Approximate values from a learned model for possibly hypothetical materials (not first-principles results).

We ran ML-r2SCAN on a dilute Co dopant in bcc Ta and found that its solution enthalpy referenced to the pure solute element is 0.29 eV.